- Zn2Sc4MgGeSe7 (space group R3, No. 146): ML-r2SCAN+rVV10 shifted to the HSE06 gap direct contribution to the absorption coefficient at 589 nm 5.0 per μm
- La3TaO7 (space group Pccn): ML-HSE06 reflectance in the transparent region below the gap 0.116